{"compound": "amorphous Ta68Zn20Sn12 oxide", "method": "ML-r2SCAN+rVV10", "remark": "a learned potential made the glass", "Young's modulus [GPa]": 98}